Rough figures, taken from calculations and perturbed at random.

Approximate r2SCAN+rVV10 with HSE06 band edges puts the conduction offset (film less substrate) for F-43m BeTe(100) on Cmc21 SrBi2Ta2O9(100) at 1.2 eV.
The conduction offset (film less substrate) obtained with approximate r2SCAN+rVV10 with HSE06 band edges for an AlN(0001)A/RbSmO2(0001) junction (remark: 4f levels left out) is about -1.65 eV.
Modelling a FeAs2(101)/AgLaOS(001) junction with approximate r2SCAN+rVV10 with HSE06 band edges, one finds that the conduction offset (film less substrate) is -1.15 eV.
Approximate r2SCAN+rVV10 with HSE06 band edges conduction offset (film less substrate) for an AgAlS2(101)/SrSnO3(010) junction: 0.80 eV.
